Estimates for ideal, clean interfaces

Within ML-predicted r²SCAN+rVV10, Be(0001) deposited on YTaO$_{4}$(−111) (M′-fergusonite structure) (remark: this method failed a lab check: a work of adhesion's change between two substrates) is found to have an interface separation energy of 0.94 J/m².

cubic Cu$_{3}$Au(110) grown on monoclinic LiTa$_{3}$O$_{8}$(110) was studied in ML-predicted r²SCAN+rVV10 (remark: this method failed a lab check: work of separation), where its work of separation per unit area equals 0.75 J/m².

rhombohedral PdCoO$_{2}$(0001) grown on cubic LiZnN(110) was studied in ML-predicted r²SCAN+rVV10 (remark: this method failed a lab check: work of separation), where its work of separation per unit area equals 3.06 J/m².

cubic Cu(100) grown on rhombohedral Ti$_{2}$O$_{3}$(01-12) was studied in ML-predicted r²SCAN+rVV10, where its work of separation per unit area equals 1.54 J/m².

P6/mmm LaZn5(0001) on P6/mmm SrPd5(0001) was studied in ML-predicted r²SCAN+rVV10, where its work of separation per unit area equals 4.25 J/m².

cubic YPt$_{3}$(100) grown on cubic Na(110) was studied in ML-predicted r²SCAN+rVV10, where its work of separation per unit area equals 2.03 J/m².

P6/mmm YCo5(10-10) on Fm-3m KF(100) was studied in ML-predicted r²SCAN+rVV10 (remark: this method failed a lab check: work of separation), where its work of separation per unit area equals 0.55 J/m².

Within ML-predicted r²SCAN+rVV10, tetragonal TiAl(001) grown on hexagonal Ru$_{7}$B$_{3}$(10-10) is found to have a work of separation per unit area of 5.81 J/m².

F-43m AlAs(100) on P42/nmc HfO2(001) was studied in ML-predicted r²SCAN+rVV10, where its work of separation per unit area equals 1.44 J/m².

Within ML-predicted r²SCAN+rVV10, orthorhombic ZrGe$_{2}$(010) grown on monoclinic Hf$_{2}$Te(001) is found to have a work of separation per unit area of 1.87 J/m².

cubic ScPt$_{3}$(100) grown on cubic Ta$_{3}$Al$_{2}$C(110) was studied in ML-predicted r²SCAN+rVV10, where its work of separation per unit area equals 4.85 J/m².

Within ML-predicted r²SCAN+rVV10, hexagonal Al$_{5}$C$_{3}$N(0001) grown on tetragonal AgAlTe$_{2}$(103) is found to have a work of separation per unit area of 0.47 J/m².

Within ML-predicted r²SCAN+rVV10, rhombohedral Ni$_{3}$C(11-23) grown on orthorhombic Pd$_{2}$B(101) is found to have a work of separation per unit area of 3.63 J/m².

R3m GeTe(11-20) on P4mm BaTiO3(210) was studied in ML-predicted r²SCAN+rVV10, where its work of separation per unit area equals 0.86 J/m².

Within ML-predicted r²SCAN+rVV10, Y(0001) deposited on InTaO$_{4}$(−111) (wolframite structure) (remark: this method failed a lab check: a work of adhesion's change between two substrates) is found to have an interface separation energy of 3.63 J/m².

P4/nmm InBi(001) on P42/mnm MgSb2O6(001) was studied in ML-predicted r²SCAN+rVV10 (remark: this method failed a lab check: work of separation), where its work of separation per unit area equals 1.28 J/m².